Estimated by a model fitted to DFT

Crystal & Space group & System & Functional & Result \\
\hline
4H-SiC & P63mc & N on C's site next to interstitial Be & ML-predicted HSE06 & binding energy (positive if bound) for E_F at the VBM -1.11 eV \\
monoclinic HfO2 & P21/c & Si on O's site next to interstitial K & ML-HSE06 & binding energy (positive if bound) for (Si_O-K_i)^+5 formed from Si_O^+4 + K_i^+1 -0.4 eV \\